Machine-learning estimates, not calculations

Task: estimate the estimated r²SCAN+rVV10 result for Fd-3m LuRh2(111) on Fm-3m PaN(111).
Answer: work of separation 5.19 J/m²

Q: What does estimated r²SCAN+rVV10 give for CoAl2O4(110) covered by GaAs(110)?
A: The work of separation is 1.29 J/m².

Task: estimate the estimated r²SCAN+rVV10 result for ThOS(001) covered by CdBr2(0001).
Answer: work of separation 0.24 J/m²

Q: What does estimated r²SCAN+rVV10 give for the Rh(001)/InTaO4(010) interface (remark: this method failed a lab check: a work of adhesion's change between two substrates)?
A: The work of separation is 1.8 J/m².

Q: What does estimated r²SCAN+rVV10 give for Ni(111) covered by Os(10-11)?
A: The work of separation is 5.47 J/m².

Task: estimate the estimated r²SCAN+rVV10 result for K2PdCl6(100) covered by CaSe(100).
Answer: work of separation 0.25 J/m²

Q: What does estimated r²SCAN+rVV10 give for ZrS2(0001) covered by NiBr2(0001)?
A: The work of separation is 0.25 J/m².

Task: estimate the estimated r²SCAN+rVV10 result for C2/c Cu6Sn5(100) on C2/m TaSb2(10-1).
Answer: work of separation 1.35 J/m²

Q: What does estimated r²SCAN+rVV10 give for LaCu2(10-11) covered by HfB2(11-20)?
A: The work of separation is 3.27 J/m².

Task: estimate the estimated r²SCAN+rVV10 result for ZnAl2Se4(001) covered by Mo3Ga(100) (remark: this method failed a lab check: work of separation).
Answer: work of separation 1.91 J/m²

Task: estimate the estimated r²SCAN+rVV10 result for tetragonal PbTiO3(100) covered by Hf5Al3N(10-10) (remark: this method failed a lab check: work of separation).
Answer: work of separation 2.11 J/m²

Task: estimate the estimated r²SCAN+rVV10 result for Cu15Si4(100) covered by NiMnSb(100).
Answer: work of separation 2.88 J/m²